- Tl2GaTh5 in I4/mcm, No. 140: ML-r²SCAN ε2 at 1.5 eV excluding the intraband (Drude) term 34
- Sb4Pt5Rh5 in P4/mnc: ML-r²SCAN ε2 at 1.5 eV excluding the intraband (Drude) term 33
- SrCaAgGa3 in Fmmm: ML-r²SCAN ε2 at 1.5 eV excluding the intraband (Drude) term 23
- Hf5Tl6Pt5Au in P-6m2: ML-r²SCAN ε2 at 1.5 eV excluding the intraband (Drude) term 30
- Zn2Cu2YSr in P-3m1, No. 164: ML-r²SCAN ε2 at 1.5 eV excluding the intraband (Drude) term 17
- Ga4Zn3Sr2Si in P-4m2, No. 115: ML-r²SCAN ε2 at 1.5 eV excluding the intraband (Drude) term 19
- MgPt3Lu2Si4 in P-4m2, No. 115: ML-r²SCAN ε2 at 1.5 eV excluding the intraband (Drude) term 15
- Mg4Ca3 in R-3m: ML-r²SCAN ε2 at 1.5 eV excluding the intraband (Drude) term 14
- ReCo6Ge in Pm-3, No. 200: ML-r²SCAN ε2 at 1.5 eV excluding the intraband (Drude) term 43
- Rh4Ti3Si in R-3m, No. 166: ML-r²SCAN ε2 at 1.5 eV excluding the intraband (Drude) term 21
- In3AuSr in P21/m, No. 11: ML-r²SCAN ε2 at 1.5 eV excluding the intraband (Drude) term 30
- Y2MgMn6Ge10Ru2 in P2/m: ML-r²SCAN ε2 at 1.5 eV excluding the intraband (Drude) term 25